Surrogate-model predictions

P6/mmm TaB2(10-11) on R-3m RbLaS2(10-14); ML-estimated r²SCAN+rVV10 (remark: this method failed a lab check: work of separation); work per unit area to separate the interface into two free surfaces 1 J/m²
cubic ScPd3 (110) grown on orthorhombic BiInO3 (100); ML-estimated r²SCAN+rVV10 (remark: this method failed a lab check: work of separation); work per unit area to separate the interface into two free surfaces 2.3 J/m²
orthorhombic TaNi3 (010) grown on monoclinic LaNbO4 (22-1); ML-estimated r²SCAN+rVV10 (remark: this method failed a lab check: work of separation); work per unit area to separate the interface into two free surfaces 1.7 J/m²
Al (001) deposited on Mo2C (101); ML-estimated r²SCAN+rVV10 (remark: this method has passed no lab check, and failed one on pairs that react); reversible work per unit area to separate the interface into two free surfaces 3.7 J/m²
cubic YB12 (111) grown on orthorhombic BaI2 (001); ML-estimated r²SCAN+rVV10 (remark: this method failed a lab check: work of separation); work per unit area to separate the interface into two free surfaces 0.4 J/m²
F-43m AlSb(110) on Fd-3m Bi2Sn2O7(110); ML-estimated r²SCAN+rVV10; work per unit area to separate the interface into two free surfaces 0.8 J/m²
P63/mmc Tb(10-10) on Im-3m W(110); ML-estimated r²SCAN+rVV10; work per unit area to separate the interface into two free surfaces 3.6 J/m²
cubic MgAl2O4 (100) grown on orthorhombic CoAsS (100); ML-estimated r²SCAN+rVV10; work per unit area to separate the interface into two free surfaces 1.5 J/m²
R-3 Pd20Te7(11-20) on P-3m1 ZrSe2(0001); ML-estimated r²SCAN+rVV10 (remark: this method failed a lab check: work of separation); work per unit area to separate the interface into two free surfaces 0.7 J/m²
B2 HoMg (100) grown on tetragonal Rb2HgO2 (001); ML-estimated r²SCAN+rVV10 (remark: this method failed a lab check: work of separation); work per unit area to separate the interface into two free surfaces 1 J/m²
cubic NdSe (100) grown on cubic TiN (100); ML-estimated r²SCAN+rVV10; work per unit area to separate the interface into two free surfaces 1.2 J/m²
trigonal CdAs2O6 (10-10) grown on cubic OsSi (100); ML-estimated r²SCAN+rVV10; work per unit area to separate the interface into two free surfaces 3.8 J/m²
orthorhombic Au2O3 (110) grown on cubic Ge (110); ML-estimated r²SCAN+rVV10; work per unit area to separate the interface into two free surfaces 3.7 J/m²
P6/mmm TiB2(10-11) on P63/mmc WS2(0001); ML-estimated r²SCAN+rVV10 (remark: this method failed a lab check: work of separation); work per unit area to separate the interface into two free surfaces 0.6 J/m²
P63/mmc Hf2S(10-12) on Fm-3m Co(100); ML-estimated r²SCAN+rVV10; work per unit area to separate the interface into two free surfaces 3.7 J/m²
orthorhombic TlI (111) grown on rock-salt TmN (100); ML-estimated r²SCAN+rVV10; work per unit area to separate the interface into two free surfaces 0.5 J/m²
antifluorite Rh2P (111) grown on rhombohedral RbLuO2 (10-14); ML-estimated r²SCAN+rVV10 (remark: this method failed a lab check: work of separation); work per unit area to separate the interface into two free surfaces 0.9 J/m²
Fm-3m LaBi(100) on P4/mmm TiAl(001); ML-estimated r²SCAN+rVV10; work per unit area to separate the interface into two free surfaces 2.2 J/m²
I4/m Nb5Se4(110) on Fm-3m LaP(100); ML-estimated r²SCAN+rVV10 (remark: this method failed a lab check: work of separation); work per unit area to separate the interface into two free surfaces 0.9 J/m²
hexagonal Nb3Se4 (10-10) grown on cubic ZrN (100); ML-estimated r²SCAN+rVV10; work per unit area to separate the interface into two free surfaces 1.6 J/m²
cubic HfRu (111) grown on monoclinic Cu2SnS3 (010); ML-estimated r²SCAN+rVV10 (remark: this method failed a lab check: work of separation); work per unit area to separate the interface into two free surfaces 3.2 J/m²
Pcca BiGaO3(010) on Cmc21 Ca3Ti2O7(110); ML-estimated r²SCAN+rVV10; work per unit area to separate the interface into two free surfaces 0.7 J/m²
tetragonal V3B2 (100) grown on cubic MgAu (100); ML-estimated r²SCAN+rVV10; work per unit area to separate the interface into two free surfaces 3.1 J/m²
rhombohedral MoB2 (01-12) grown on NaCl-type LiH (100); ML-estimated r²SCAN+rVV10 (remark: this method failed a lab check: work of separation); work per unit area to separate the interface into two free surfaces 1.8 J/m²